SrIrMnO6 (space group C2), for T = 300 K by ML-r2SCAN+U → percentage contribution of four-phonon processes to the scattering of heat-carrying phonons 4.96